Crystal & Space group & Case & Method & Result \\
\hline
Hf10Ga7Ge(001) & Pnma & - & ML-r2SCAN meta-GGA & direction-averaged surface stress (tensile positive) 1.5 N/m \\
RbCrO4 & P21/c & for T = 300 K & ML-r2SCAN meta-GGA & constant-volume volumetric heat capacity ρc_v 1.8 MJ/(m³ K) \\
Ca2Pb2GdCu3O8 & P4/mmm & - & ML-r2SCAN+U & largest sphere-integrated spin magnetisation 6.9 μ_B \\
Mg2Al2Co3Au & P4/mmm & - & ML-r2SCAN meta-GGA & ρλ figure of merit along the worst transport axis 32 ×10⁻¹⁶ Ω m² \\